Estimated by a model fitted to DFT

We ran estimated hybrid DFT (HSE06) on Nb on Hf's site next to P on O's site in monoclinic HfO2 (P21/c) and found that its binding energy of the complex (energy released on pairing) for Nb(Hf) (q = 0) + P(O) (q = -1) -> (Nb(Hf)–P(O)) (q = -1) is 0.49 eV.